{"compound": "monoclinic Y2OSe2", "space_group": "P2_1/c, #14", "system": "F on the Se site", "method": "ML-r2SCAN with HSE06 band edges", "remark": "further charges may be stable", "transition level ε(1+/0) measured from the VBM [eV]": 3.0}